A machine-learned model estimated all of the following values to approximate the stated functional; they are not calculations or measurements. Some random noise has been added.

Entry for an interface holding S at 1.78 monolayer coverage between Sb(0001) and TiSi2(001) (C54 structure) (remark: not checked against measurements): estimated r2SCAN relaxed adhesion energy (work per area to split the interface, minimized over which surface keeps the impurity) = about 0.12 J/m².
The short answer is that the estimated r2SCAN interfacial segregation energy (energy at the preferred interface site, taking the semiconductor interior as zero) for interstitial C placed at the NiSi2-on-Si(110) interface (remark: an idealized interface) is -1.7 eV.
Our estimated r2SCAN estimate of the bulk-to-interface segregation energy for interstitial Cr at the buried interface of PdIn-covered SiGe(001) (remark: an idealized interface) is about -1.0 eV.
Evaluating the interfacial work of separation (both surfaces relaxed, impurity retained by the one that binds it more strongly) for Mo(110) bonded to TaN-ended Ta2N(10-11) (ε-Fe2N structure) with B at 7.8 atoms per nm² in between (remark: not checked against measurements) with estimated r2SCAN gives about 3.2 J/m².
Applied to the Hf_i defect where Zr5Ge3 (Mn5Si3 type) meets Ge(110) (remark: an idealized interface), estimated r2SCAN gives the interface segregation energy as -3.85 eV.
For a system consisting of Co at an interstitial site paired with substitutional Y on the Cd site at nearest-neighbour distance in CdTe, the estimated HSE06 neutral-pair binding energy (positive when the pair is more stable than its separate neutral parts) is 1.19 eV.
Applied to an interface between Cr and Ge(111) containing Na at an interstitial site (remark: an idealized interface), estimated r2SCAN gives the segregation energy (minimum dopant energy over interface sites minus its energy within the semiconductor) as about -0.8 eV.
Next is the interface between RuAl(110) and tungsten carbide-type MoC(10-10) containing an amount of Mg equivalent to 1/4 ML (remark: not checked against measurements), where estimated r2SCAN puts the relaxed work of separation (impurity left on the energetically preferred surface) at 1.74 J/m2.
